Estimates for ideal, clean interfaces

Crystal; Functional; Work of separation [J/m²]
Pmmn Cu3Sn(100) on C2/m TaSb2(20-1); ML-predicted r2SCAN+rVV10; 1.54